# Predictions of a model fitted to DFT for real and hypothetical materials (not simulated directly)

At the ML-r²SCAN level, Li2NiAl2(CN2)5 [C222] shows a high-frequency dielectric constant ε∞ (r2SCAN) of 3.32.

According to ML-r²SCAN, Ag2In2Te3S [C2, monoclinic] has a high-frequency dielectric constant of 9.1.